| Compound | Symmetry | Theory | Heat capacity per unit mass at constant volume and 298 K [J g⁻¹ K⁻¹] |
|---|---|---|---|
| NiAu$_2$ZrO$_4$ | C2/m | ML-r2SCAN+U | 0.268 |
| Al$_4$ZnTeO$_{10}$ | Immm | ML-r²SCAN | 0.584 |
| K5Ag5Te2P2O8 | P21/c | ML-r²SCAN | 0.392 |
| SiAuSe | Pca2$_1$ | ML-r²SCAN | 0.226 |